Machine-learning estimates for possibly hypothetical materials (not first-principles results).

According to ML-r2SCAN+rVV10, germanium niobium oxide glass (Nb/(Ge+Nb) = 0.47) (remark: a learned potential made the glass) has a formation energy relative to the pure elements of -2.27 eV per atom.
At the ML-r2SCAN with hybrid band edges level, 4H-SiC covered by a-Al0.6Ba0.4O0.95N0.24 (remark: a learned potential made the glass; this method failed a lab check) shows an electron barrier height of 0.45 eV.
According to ML-r²SCAN, ZnBi2Pd3 (311) (Cmc21, no. 36) has a surface energy per unit area of 0.78 J/m2.
According to ML-r²SCAN, Nb5N2 (C2221) (remark: without LO-TO splitting) has a highest Γ-point phonon frequency of 597 cm⁻¹.
According to ML-r²SCAN, GaMgCa2N (100) (P4/mmm, no. 123) has a work function of 2.80 eV.
At the ML-r2SCAN+rVV10 level, C16H22ORu (P-1, no. 2) shows a CBM effective mass of 8.2 m0.
At the ML-r²SCAN level, Nb2Sc2GeBi (P4mm) shows a bulk elastic modulus of 102 GPa.
According to ML-r2SCAN with hybrid band edges, GaN covered by a-Al0.7La0.3O1.29N0.14 (remark: a learned potential made the glass; this method failed a lab check) has an electron barrier height of 2.10 eV.
According to ML-r2SCAN+rVV10, amorphous Zn51Si34Hf15 oxide (remark: a learned potential made the glass) has a formation energy relative to the pure elements of -2.53 eV per atom.
At the ML-r²SCAN level, the interface between Yb3Ge5 and In2AsP (001) shows an interface energy per unit area of 0.18 J/m2.
At the ML-r2SCAN+rVV10 level, PaCd2H2IO8 (Cc) shows a CBM effective mass of 3.0 m0.
At the ML-r²SCAN level, the interface between Mo3Ge and AlAs (001) shows an interface energy per unit area of 1.55 J/m2.